Surrogate-model predictions

| Crystal | Theory | Remark | Ideal work of separation (W<sub>sep</sub>) [J/m²] |
|---|---|---|---|
| cubic YPt<sub>3</sub>(100) grown on pyrite-type RuTe<sub>2</sub>(100) | estimated r²SCAN+rVV10 | this method failed a lab check: work of separation | 2.22 |